Machine-learning estimates for known or invented materials (not calculations)

compound  method  remark  predicted band gap energy by the Tauc method [eV]
a-Sn<sub>22</sub>Si<sub>22</sub>Sb<sub>23</sub>Se<sub>33</sub> (at.%)  ML-r2SCAN with HSE06's shift  a learned potential made the glass; this method failed a lab check  0.54
a-SnO<sub>2</sub>–Ga<sub>2</sub>O<sub>3</sub>–In<sub>2</sub>O<sub>3</sub> (81.7 mol% SnO<sub>2</sub>, 10.7 mol% Ga<sub>2</sub>O<sub>3</sub>, 7.7 mol% In<sub>2</sub>O<sub>3</sub>)  ML-r2SCAN with HSE06's shift  a learned potential made the glass; this method failed a lab check  2.27
a-As<sub>21</sub>Sb<sub>62</sub>Se<sub>17</sub> (at.%)  ML-r2SCAN with HSE06's shift  a learned potential made the glass; this method failed a lab check  0.27
amorphous Ti46Ir34Ta20 oxide  ML-r2SCAN with HSE06's shift  a learned potential made the glass; this method failed a lab check  3.78
a-Ge<sub>13</sub>Sb<sub>10</sub>Te<sub>54</sub>S<sub>23</sub> (at.%)  ML-r2SCAN with HSE06's shift  a learned potential made the glass; this method failed a lab check  0.81
amorphous Si65Ge35 oxynitride with 54% N  ML-r2SCAN with HSE06's shift  a learned potential made the glass; this method failed a lab check  4.16
a-(HfO<sub>2</sub>)<sub>0.578</sub>(Al<sub>2</sub>O<sub>3</sub>)<sub>0.156</sub>(SiO<sub>2</sub>)<sub>0.266</sub>  ML-r2SCAN with HSE06's shift  a learned potential made the glass; this method failed a lab check  5.83
amorphous Zr38Ti25Hf21Si16 oxide  ML-r2SCAN with HSE06's shift  a learned potential made the glass; this method failed a lab check  4.44
a-Nb<sub>2</sub>O<sub>5</sub>–HfO<sub>2</sub> (94.2 mol% Nb<sub>2</sub>O<sub>5</sub>, 5.8 mol% HfO<sub>2</sub>)  ML-r2SCAN with HSE06's shift  a learned potential made the glass; this method failed a lab check  4.14
a-(HfO<sub>2</sub>)<sub>0.715</sub>(MgO)<sub>0.135</sub>(SiO<sub>2</sub>)<sub>0.114</sub>(Al<sub>2</sub>O<sub>3</sub>)<sub>0.036</sub>  ML-r2SCAN with HSE06's shift  a learned potential made the glass; this method failed a lab check  5.67
amorphous Al84Ca11Ge5 oxide  ML-r2SCAN with HSE06's shift  a learned potential made the glass; this method failed a lab check  5.22
amorphous La47Nb36Ni17 oxide  ML-r2SCAN with HSE06's shift  a learned potential made the glass; this method failed a lab check  4.52